Machine-learning estimates, not calculations

At the estimated r2SCAN level, tantalum diffusing interstitially in bixbyite scandium oxide (Ia-3) (net charge +5) shows a migration barrier of 2.54 eV.
According to ML-predicted r2SCAN, platinum diffusing interstitially in zinc-blende indium phosphide (F-43m) (net charge 0) has a migration barrier of 0.75 eV.